Rough figures, taken from calculations and perturbed at random.

With approximate r²SCAN, the (3-/1-) defect level above the top of the valence band for a defect pair of a Ca substitutional on Hf and a C substitutional on O in baddeleyite-type HfO2 is about 2.9 eV.
Our approximate HSE06 estimate of the (1-/0) defect level above the top of the valence band for a defect pair of a W substitutional on Mo and a N substitutional on S in 2H-MoS2 (P6_3/mmc) is about 0.64 eV.
The (1-/0) defect level above the top of the valence band that approximate HSE06 assigns to a defect pair of a Ti substitutional on Ga and a Li substitutional on Ga in monoclinic Ga2O3 is about 1.6 eV.
The approximate HSE06 data give the (2-/1-) defect level above the top of the valence band for a defect pair of a Zn substitutional on Ga and a Ca substitutional on Ga in monoclinic Ga2O3 as about 1.63 eV.
The approximate r²SCAN number for the (0/1+) defect level above the top of the valence band of a defect pair of interstitial O and an Al substitutional on Ga in indium gallium zinc oxide (InGaZnO4) (P2/m, an ordered alloy) is about 0.11 eV.
For Ga on Al's site next to a vacancy of N in wurtzite AlN (P63mc), the (1+/2+) defect level above the top of the valence band expected from approximate HSE06 is about 0.71 eV.
Entry for a defect pair of an O-site vacancy and a Mg substitutional on Al in sapphire (Al2O3): approximate PBE0 (0/1+) defect level above the top of the valence band = 4.7 eV.
In the case of a defect pair of a Nb substitutional on Hf and a Ba substitutional on Hf in monoclinic HfO2 (P2_1/c), the (3-/2-) defect level above the top of the valence band from approximate HSE06 is about 5.2 eV.
For a defect pair of a P-site vacancy and an O substitutional on P in indium phosphide (InP) (remark: the host may rearrange around O_P–v_P(+2); the host may rearrange around O_P–v_P(0)), the (0/2+) defect level above the top of the valence band at the approximate r²SCAN level of theory is 0.9 eV.
For the (3-/2-) defect level above the top of the valence band for a defect pair of a Si-site vacancy and an As substitutional on Si in zinc-blende Si0.5Ge0.5 (an ordered alloy) (remark: As_Si–v_Si(-2) can rearrange into a lower defect; As_Si–v_Si(-3) can rearrange into a lower defect), the approximate r²SCAN value is about 0.90 eV.
Based on approximate r²SCAN, the (1+/2+) defect level above the top of the valence band for a defect pair of the C interstitial and substitutional Te in Si (remark: the host may rearrange around Te_Si–C_i(+1)) is estimated at about 0.00 eV.
Question: For a defect pair of a Ti substitutional on Si and a P substitutional on Si in 4H-CSi, what is the (0/1+) defect level above the top of the valence band in approximate HSE06? Answer: about 1.55 eV.
We report the approximate PBE0 (1+/2+) defect level above the top of the valence band for a defect pair of a Ga-site vacancy and a Li substitutional on Zn in indium gallium zinc oxide (InGaZnO4) (P2/m, an ordered alloy) (remark: the host may rearrange around Li_Zn–v_Ga(+2); the host may rearrange around Li_Zn–v_Ga(+1); Li_Zn–v_Ga can rearrange into a lower defect) as about 0.77 eV.
Evaluating the (1+/2+) defect level above the top of the valence band for a defect pair of a Ti substitutional on Hf and a Ca substitutional on Hf in baddeleyite-type HfO2 (remark: the host may rearrange around Ca_Hf–Ti_Hf(+2); the host may rearrange around Ca_Hf–Ti_Hf(+1)) with approximate HSE06 gives 0.58 eV.
Q: What is the approximate PBE0 (1-/0) defect level above the top of the valence band for Mg on Hf's site next to Y on Hf's site in HfZrO4 (Pc, an ordered alloy) (remark: Mg_Hf–Y_Hf can rearrange into a lower defect)? A: 1.2 eV.
